Co1 Cs1 Fr1 I4 (space group #9) | ML-r²SCAN+U+rVV10 | hole effective mass mh*: 4 m_e